Estimated by a model fitted to DFT

At the ML-predicted r²SCAN level, Cl migration by the vacancy mechanism in TiC (Fm-3m) (rock-salt, on C's site, paired with a vacancy of C) shows a migration barrier of 3.92 eV. According to surrogate HSE06, a calcium-for-zirconium substitution neighboring a tungsten-for-hafnium substitution in ordered Hf0.5Zr0.5O2 (Pc) (an ordered alloy) (remark: shallow levels aren't counted) has a (3−/4−) charge transition level above the VBM of 5.25 eV. According to ML-estimated HSE06, interstitial nitrogen neighboring interstitial zinc in zinc telluride (F-43m) has an E_bind (energy released on pairing) for neutral pair from neutral constituents of 1.55 eV. At the ML-HSE06 level, interstitial beryllium neighboring interstitial cobalt in zincblende Si0.5Ge0.5 (an ordered alloy) shows an E_bind (energy released on pairing) for neutral pair from neutral constituents of 0.47 eV. According to ML-HSE06, Sc on Mg's site next to interstitial Co in MgO (Fm-3m) has an E_bind (energy released on pairing) for p-type limit, EF = Ev of -1.51 eV. At the ML-HSE06 level, Cd on Ga's site next to interstitial Cr in wurtzite GaN (P63mc) shows an E_bind (energy released on pairing) for Cd_Ga^{-} + Cr_i^{3+} → (Cd_Ga-Cr_i)^{2+} of 1.98 eV. According to ML-estimated HSE06, a silver-for-zinc substitution neighboring a carbon-for-oxygen substitution in wurtzite zinc oxide (remark: shallow levels aren't counted) has an acceptor ionization energy (0/−) of 1.89 eV. According to ML-HSE06, a tungsten-for-aluminum substitution neighboring interstitial chromium in wurtzite aluminum nitride (P6_3mc) has an E_bind (energy released on pairing) for W_Al^{+} + Cr_i^{+} → (W_Al-Cr_i)^{2+} of 0.28 eV. At the ML-estimated HSE06 level, Sr on Hf's site next to interstitial Co in monoclinic HfO2 (P21/c) shows an E_bind (energy released on pairing) for Sr_Hf^{2-} + Co_i^{0} → (Sr_Hf-Co_i)^{2-} of 0.41 eV. At the surrogate HSE06 level, an aluminum-for-carbon substitution neighboring a scandium-for-carbon substitution in 4H-silicon carbide (remark: shallow levels aren't counted) shows an acceptor ionization energy (0/−) of 1.89 eV. According to surrogate HSE06, a germanium-for-silicon substitution neighboring a scandium-for-silicon substitution in α-quartz silica (P3_221) (remark: shallow levels aren't counted) has an acceptor ionization energy (0/−) of 1.52 eV. According to ML-predicted HSE06, Mo on Ga's site next to a vacancy of Sb in zinc-blende GaSb (F-43m) has an E_bind (energy released on pairing) for neutral pair from neutral constituents of 1.13 eV. According to estimated HSE06, a boron-for-aluminum substitution neighboring a fluorine-for-arsenic substitution in zincblende aluminum arsenide (F-43m) has an E_bind (energy released on pairing) for neutral pair from neutral constituents of 0.46 eV. At the ML-estimated HSE06 level, Mo on Sn's site next to interstitial Fe in rutile SnO2 (P42/mnm) shows an E_bind (energy released on pairing) for Mo_Sn^{0} + Fe_i^{+} → (Mo_Sn-Fe_i)^{+} of 0.51 eV. According to ML-HSE06, Ga migration by the interstitial mechanism in YF3 (Pnma) (orthorhombic, charge -1) has a migration barrier of 0.76 eV. According to ML-predicted HSE06, Ag on Zr's site next to I on O's site in monoclinic ZrO2 (P21/c) (remark: shallow levels aren't counted) has a (2+/+) charge transition level above the VBM of 0.87 eV. At the ML-HSE06 level, gallium interstitial migration in diamond-cubic silicon (Fd-3m) (q = 0) shows a migration barrier of 1.13 eV. At the ML-predicted HSE06 level, a gallium-for-aluminum substitution neighboring a nitrogen-for-oxygen substitution in sapphire (alumina) (remark: shallow levels aren't counted) shows a (+/0) charge transition level above the VBM of 1.34 eV. At the ML-predicted HSE06 level, interstitial hydrogen neighboring interstitial lithium in rutile germanium dioxide (P4_2/mnm) (remark: shallow levels aren't counted) shows a (2+/0) charge transition level above the VBM of 3.61 eV. According to ML-HSE06, a substitutional niobium dopant neighboring a substitutional zinc dopant in diamond-cubic germanium (Fd-3m) has an E_bind (energy released on pairing) for neutral pair from neutral constituents of 1.66 eV. According to ML-estimated HSE06, diffusion of indium-site molybdenum via indium vacancies in bixbyite indium oxide (Ia-3) (q = -2) has a migration barrier of 2.95 eV. At the ML-predicted HSE06 level, a lanthanum-for-boron substitution neighboring a zirconium-for-boron substitution in h-boron nitride shows an E_bind (energy released on pairing) for La_B^{0} + Zr_B^{-} → (La_B-Zr_B)^{-} of 1.21 eV. At the estimated HSE06 level, a beryllium-for-scandium substitution neighboring a fluorine-for-oxygen substitution in C-type scandium oxide (remark: shallow levels aren't counted) shows a (0/2−) charge transition level above the VBM of 5.54 eV. According to ML-estimated r²SCAN, barium interstitial migration in zincblende boron arsenide (F-43m) (q = +2) has a migration barrier of 1.63 eV.